Estimated by a model fitted to DFT

silicon (Si), vanadium interstitial defect paired with substitutional Zn; surrogate HSE (remark: shallow levels aren't counted); ε(1+/0) − E<sub>v</sub>: 0.44 eV